Estimates for ideal, clean interfaces

According to ML-r2SCAN+rVV10, Si2N2O(110) (Cmc21) with a SrPd5(0001) (P6/mmm) overlayer (remark: this method failed a lab check: work of separation) has an interfacial work of separation of 2.1 J m-2.

At the ML-r2SCAN+rVV10 level, YScO3(110) (Pnma) with a Pd3Sn(111) (Pm-3m) overlayer (remark: this method failed a lab check: work of separation) shows an interfacial work of separation of 1.02 J m-2.

According to ML-r2SCAN+rVV10, SrSiO3(10-1) (C2/c) with a La(111) (Fm-3m) overlayer (remark: this method failed a lab check: work of separation) has an interfacial work of separation of 1 J m-2.

According to ML-r2SCAN+rVV10, PtP2(100) (Pa-3) with a TbAs(100) (Fm-3m) overlayer (remark: this method failed a lab check: work of separation) has an interfacial work of separation of 1.66 J m-2.

According to ML-r2SCAN+rVV10, SiO2(101) (P41212) with a TiSb2(110) (I4/mcm) overlayer (remark: this method failed a lab check: work of separation) has an interfacial work of separation of 2.13 J m-2.

At the ML-r2SCAN+rVV10 level, PtGe(011) (Pnma) with a Pd(111) (Fm-3m) overlayer shows an interfacial work of separation of 3.13 J m-2.

At the ML-r2SCAN+rVV10 level, CaS(100) (Fm-3m) with a LaAsTe(001) (Pnma) overlayer shows an interfacial work of separation of 0.83 J m-2.

At the ML-r2SCAN+rVV10 level, P-3m1 ZrSe2(0001) on P-6m2 GaSe(0001) shows an interfacial work of separation of 0.32 J m-2.

According to ML-r2SCAN+rVV10, BaMoO4(101) (I41/a) with an Ir(100) (Fm-3m) overlayer (remark: this method failed a lab check: work of separation) has an interfacial work of separation of 0.85 J m-2.

According to ML-r2SCAN+rVV10, MgS(100) (Fm-3m) with a LaSb(100) (Fm-3m) overlayer (remark: this method failed a lab check: work of separation) has an interfacial work of separation of 0.43 J m-2.

According to ML-r2SCAN+rVV10, TmAu(110) (Pm-3m) with a Nb3Si2(110) (P4/mbm) overlayer has an interfacial work of separation of 3.28 J m-2.

According to ML-r2SCAN+rVV10, Pr2O2Te(103) (I4/mmm) with a HfC(100) (Fm-3m) overlayer (remark: this method failed a lab check: work of separation) has an interfacial work of separation of 1.18 J m-2.

According to ML-r2SCAN+rVV10, AgAuF4(100) (I4/mcm) with a Zr3Te(100) (I-4) overlayer (remark: this method failed a lab check: work of separation) has an interfacial work of separation of 5.83 J m-2.

At the ML-r2SCAN+rVV10 level, Pd5B2(100) (C2/c) with a ZrB12(110) (Fm-3m) overlayer shows an interfacial work of separation of 3.24 J m-2.

At the ML-r2SCAN+rVV10 level, In(001) (I4/mmm) with a LuS(100) (Fm-3m) overlayer shows an interfacial work of separation of 1.08 J m-2.

According to ML-r2SCAN+rVV10, I-42m Cu2ZnSiTe4(103) on P63mc AlN(0001)A has an interfacial work of separation of 1.12 J m-2.

According to ML-r2SCAN+rVV10, Na4OI2(001) (I4/mmm) with a NbC(100) (Fm-3m) overlayer (remark: this method failed a lab check: work of separation) has an interfacial work of separation of 0.39 J m-2.

According to ML-r2SCAN+rVV10, Ru(10-11) (P63/mmc) with a Mo3Ga(100) (Pm-3n) overlayer has an interfacial work of separation of 5.18 J m-2.

At the ML-r2SCAN+rVV10 level, Pd3Sn(100) (Pm-3m) with a PdTe(10-11) (P63/mmc) overlayer shows an interfacial work of separation of 2.3 J m-2.

At the ML-r2SCAN+rVV10 level, I4/mmm Tb2O2Te(103) on I4/mmm Bi2O2Se(103) shows an interfacial work of separation of 1.37 J m-2.

At the ML-r2SCAN+rVV10 level, RuO2(110) (P42/mnm) with a NiB(010) (Cmcm) overlayer shows an interfacial work of separation of 1.71 J m-2.

At the ML-r2SCAN+rVV10 level, Fm-3m YP(100) on Fm-3m SrO(100) (remark: this method failed a lab check: work of separation) shows an interfacial work of separation of 0.62 J m-2.

According to ML-r2SCAN+rVV10, KNbO3(010) (Amm2) with a V3Si(110) (Pm-3n) overlayer (remark: this method failed a lab check: work of separation) has an interfacial work of separation of 2.26 J m-2.

At the ML-r2SCAN+rVV10 level, NbTe2(10-1) (C2/m) with an AuZn(100) (Pm-3m) overlayer shows an interfacial work of separation of 0.74 J m-2.

According to ML-r2SCAN+rVV10, Sb2TeSe2(0001) (R3m) with a CuAl2(110) (I4/mcm) overlayer (remark: this method failed a lab check: work of separation) has an interfacial work of separation of 0.56 J m-2.

According to ML-r2SCAN+rVV10, I-42d CuInSe2(110) on Pnma Sr3GeO(100) has an interfacial work of separation of 1.27 J m-2.

At the ML-r2SCAN+rVV10 level, LaSF(001) (P4/nmm) with a ThRh3(110) (Pm-3m) overlayer (remark: this method failed a lab check: work of separation) shows an interfacial work of separation of 2.09 J m-2.

At the ML-r2SCAN+rVV10 level, YbPd(110) (Pm-3m) with a Ti3Al(10-10) (P63/mmc) overlayer shows an interfacial work of separation of 2.97 J m-2.

At the ML-r2SCAN+rVV10 level, CrI3(0001) (R-3) with a CaSO4(100) (Cmcm) overlayer shows an interfacial work of separation of 0.21 J m-2.

At the ML-r2SCAN+rVV10 level, SrSn(010) (Cmcm) with a Cu(111) (Fm-3m) overlayer shows an interfacial work of separation of 1.46 J m-2.

According to ML-r2SCAN+rVV10, BaZrO3(110) (Pm-3m) with a FeCo(110) (Pm-3m) overlayer (remark: this method failed a lab check: work of separation) has an interfacial work of separation of 1.6 J m-2.

At the ML-r2SCAN+rVV10 level, Pnnm Pd2B(010) on I4/mmm Ca4P2O(001) (remark: this method failed a lab check: work of separation) shows an interfacial work of separation of 1.9 J m-2.